Within an ML model of a dielectric-dependent hybrid + SOC, the KTa0.75Sb0.25O3/CaZrO3 heterojunction on SrTiO3(001) (remark: this method failed a lab check) is found to have a VBM of KTa0.75Sb0.25O3 relative to CaZrO3 of -0.17 eV.
The (0 1 0) face of Hf3NbRuW3 in Cmc21, No. 36 was studied in ML-r2SCAN+rVV10, where its surface energy per unit area equals 2.80 J/m2.
Within ML-HSE, Sr4MnGe3N8 in Pnma is found to have a predicted band-gap energy of 1.62 eV.
Within ML-r2SCAN+rVV10, AgMg(110) on Ta-ended TaN(0001) (tungsten carbide structure) (remark: this method failed a lab check) is found to have a work of separation of 3.35 J/m2.
Within ML-HSEsol, Ge15Sb32TeZn16 in P-4, No. 81 is found to have a predicted band-gap energy of 0.54 eV.
Within ML-r²SCAN, N4PPdY9Yb2 in P-6m2, No. 187 is found to have a predicted band-gap energy of 0.00 eV.
Co2O4Tl in P21/m, No. 11 was studied in ML-r²SCAN, where its G-modulus equals 39.6 GPa.
Within ML-r2SCAN+rVV10 with HSE06 band edges, hexagonal NbN(10-10)/Ge3N4(10-10) (remark: this method failed a lab check) is found to have a Schottky barrier to the conduction band of 2.12 eV.